Machine-learning estimates, not calculations

* I4/mmm Gd2BiO2(001) on Pm-3m TbZn(100): ML-r2SCAN+rVV10 work of separation 2.6 J/m²
* Immm Nb3B4(001) on P-3m1 Pr2O3(0001): ML-r2SCAN+rVV10 (remark: this method failed a lab check: work of separation) work of separation 2.1 J/m²
* Al(100) grown on Rh2P(100): ML-r2SCAN+rVV10 work of separation 6.1 J/m²
* RuAl(110) grown on Sc4C3(110): ML-r2SCAN+rVV10 (remark: this method failed a lab check: work of separation) work of separation 2.4 J/m²